formula; method; remark; εs
amorphous Zn54Si33Sr13 oxide; ML-r²SCAN; a learned potential made the glass; 9.5
amorphous 59.2TeO2-11.7Bi2O3-19HfO2-10.1ZrO2 (mol%); ML-r²SCAN; a learned potential made the glass; 19.9
amorphous 37Ta2O5-24.7GeO2-21.9TiO2-16.4ZrO2 (mol%); ML-r²SCAN; a learned potential made the glass; 17.1
a-Mg–Hf–O–N (38.7 at.% Mg, 11.6 at.% Hf, 25.3 at.% O and 24.4 at.% N); ML-r²SCAN; a learned potential made the glass; 14.3